Estimated by a model fitted to DFT

crystal; method; remark; result
Pd7Se2(001) (P2_1/c)/ScSi(111) (Cmcm) stack; ML-predicted r2SCAN+rVV10; -; work of separation per unit area 2.83 J/m^2
Sb(0001) on LaAlO3(11−20) (rhombohedral perovskite structure); ML-predicted r2SCAN+rVV10; this method failed a lab check: a work of adhesion's change between two substrates; interface separation energy 0.38 J/m^2
BeF2(10-11) (P3_121)/CdTe(110) (F-43m) stack; ML-predicted r2SCAN+rVV10; -; work of separation per unit area 0.46 J/m^2
TaB2(10-11) (P6/mmm)/Te2SO7(110) (Pmn2_1) stack; ML-predicted r2SCAN+rVV10; this method failed a lab check: work of separation; work of separation per unit area 1.29 J/m^2
Pd(111) (Fm-3m)/Li(100) (Im-3m) stack; ML-predicted r2SCAN+rVV10; -; work of separation per unit area 3.06 J/m^2
Fm-3m Ir(111) on Fm-3m ScB12(111); ML-predicted r2SCAN+rVV10; -; work of separation per unit area 5.54 J/m^2
TiAlN2(001) (P4/mmm) [rock salt (100)]/Y2BiO2(001) (I4/mmm) stack; ML-predicted r2SCAN+rVV10; -; work of separation per unit area 1.68 J/m^2
Ta2O5(100) covered by Bi(0001); ML-predicted r2SCAN+rVV10; this method failed a lab check: a work of adhesion's change between two substrates; interface separation energy 0.33 J/m^2
AlP(110) (F-43m)/Ag2O(110) (Pn-3m) stack; ML-predicted r2SCAN+rVV10; -; work of separation per unit area 2.79 J/m^2
W(110) (Im-3m)/LiTl(110) (Pm-3m) stack; ML-predicted r2SCAN+rVV10; -; work of separation per unit area 2.49 J/m^2
Mg2Si(111) (Fm-3m)/InSb(111)A (F-43m) stack; ML-predicted r2SCAN+rVV10; -; work of separation per unit area 1.01 J/m^2
P63/mmc Dy(0001) on P42/mnm RuO2(101); ML-predicted r2SCAN+rVV10; -; work of separation per unit area 5.99 J/m^2
CuAl(11-2) (C2/m)/AlF3(11-20) (R-3c) stack; ML-predicted r2SCAN+rVV10; this method failed a lab check: work of separation; work of separation per unit area 0.47 J/m^2
Y-ended YB2(0001) covered by Al(001); ML-predicted r2SCAN+rVV10; this method has passed no lab check, and failed one on pairs that react; interface separation energy 2.67 J/m^2
HfRu(100) (Pm-3m)/La2SiO5(010) (P2_1/c) stack; ML-predicted r2SCAN+rVV10; this method failed a lab check: work of separation; work of separation per unit area 1.48 J/m^2
Mo3Te4(01-12) (R-3)/Re(0001) (P6_3/mmc) stack; ML-predicted r2SCAN+rVV10; -; work of separation per unit area 1.59 J/m^2